Machine-learning estimates, not calculations

ML-r2SCAN+rVV10 run on film of W2B (101) on TiO2 (101) (I41/amd) (remark: this method failed a lab check: work of separation) finished: work of separation W_sep = 2.28 J/m²